# Approximate values from a learned model for real and hypothetical materials

Task: estimate the ML-r2SCAN+U result for CoAl2TiO6 (R3, #146).
Answer: phonon free energy at 100 K 79.1 meV per atom

Q: What does ML-r2SCAN+rVV10 give for RuSeS (P-6m2, #187)?
A: The phonon free energy at 100 K is 44.6 meV per atom.

Q: What does ML-r²SCAN give for Ca5O2(PO4)2 (P-1, #2)?
A: The phonon free energy at 100 K is 76.1 meV per atom.

Q: What does ML-r2SCAN+rVV10 give for BaHgMgSb2 (Cmc21, #36)?
A: The phonon free energy at 100 K is 10.1 meV per atom.

Task: estimate the ML-r²SCAN result for Tb3Ag4As3S5 (C2, #5).
Answer: phonon free energy at 100 K 20.9 meV per atom

Q: What does ML-r2SCAN+rVV10 give for Ca2ZnBiAs (P21/m, #11)?
A: The phonon free energy at 100 K is 17.2 meV per atom.

Task: estimate the ML-r2SCAN+rVV10 result for Mg2TeS (I-42d).
Answer: phonon free energy at 100 K 33.1 meV per atom

Q: What does ML-r²SCAN give for InNb(PO4)2(SO4) (Cc)?
A: The phonon free energy at 100 K is 91.1 meV per atom.

Q: What does ML-r²SCAN give for NbVSbAsO10 (P21)?
A: The phonon free energy at 100 K is 76.3 meV per atom.

Q: What does ML-r²SCAN give for Cu2MoO4 (I41/amd, #141)?
A: The phonon free energy at 100 K is 55.3 meV per atom.

Task: estimate the ML-r2SCAN+U result for AmAsO3 (P-1, #2).
Answer: phonon free energy at 100 K 54.8 meV per atom

Task: estimate the ML-r²SCAN result for PdZn (Pm-3m).
Answer: phonon free energy at 100 K 21.2 meV per atom

Q: What does ML-r²SCAN give for BaSi (Pm-3m, #221)?
A: The phonon free energy at 100 K is 18.1 meV per atom.

Q: What does ML-r²SCAN give for AgYSi2O6 (C2/c)?
A: The phonon free energy at 100 K is 79.2 meV per atom.

Task: estimate the ML-r2SCAN+rVV10 result for FrRbTb2Cd2O6 (Cm, #8).
Answer: phonon free energy at 100 K 39.7 meV per atom

Q: What does ML-r²SCAN give for Ba2SrTeO6 (R-3, #148)?
A: The phonon free energy at 100 K is 51.3 meV per atom.

Task: estimate the ML-r²SCAN result for LiBe2NH2 (Pnma, #62).
Answer: phonon free energy at 100 K 146.9 meV per atom

Task: estimate the ML-r²SCAN result for Li3Ca2USe6 (C2/m, #12).
Answer: phonon free energy at 100 K 22.7 meV per atom

Task: estimate the ML-r²SCAN result for Sr7TbV8Te7S42O3 (P21/c, #14).
Answer: phonon free energy at 100 K 37.2 meV per atom

Q: What does ML-r2SCAN+rVV10 give for NaTa2F12 (P-1, #2)?
A: The phonon free energy at 100 K is 47.5 meV per atom.

Task: estimate the ML-r²SCAN result for Ga3Ir(NO2)4(NO3)16 (P1, #1).
Answer: phonon free energy at 100 K 107.6 meV per atom

Task: estimate the ML-r2SCAN+rVV10 result for BaScCuTe3 (Cmcm, #63).
Answer: phonon free energy at 100 K 12.7 meV per atom

Task: estimate the ML-r2SCAN+rVV10 result for AlGa3As4Se12 (P21, #4).
Answer: phonon free energy at 100 K 22.5 meV per atom

Q: What does ML-r²SCAN give for Li2Sr2ScAlN4 (C2/c, #15)?
A: The phonon free energy at 100 K is 65.0 meV per atom.